| Crystal | Symmetry | Method | Imaginary dielectric function ε2 (interband only) at 1.25 eV |
|---|---|---|---|
| tetragonal SnAgHfMg | P4mm, no. 99 | ML-DFT-r2SCAN | 23.8 |
| monoclinic ZnPtSr2N | P21/m, no. 11 | ML-DFT-r2SCAN | 4.30 |
| monoclinic RhTi2Ta6 | C2/m, no. 12 | ML-DFT-r2SCAN | 38.2 |
| tetragonal In3ScLa4 | P4/mmm, no. 123 | ML-DFT-r2SCAN | 35.8 |
| tetragonal IrFeMn2Ti2Ge2 | P-4m2, no. 115 | ML-DFT-r2SCAN | 18.3 |
| orthorhombic RhMgHfGe2 | Cmmm, no. 65 | ML-DFT-r2SCAN | 22.2 |
| SrCu3 | Cmcm | ML-DFT-r2SCAN | 20.1 |
| tetragonal In3Zn3Cu10 | I-42m, no. 121 | ML-DFT-r2SCAN | 21.4 |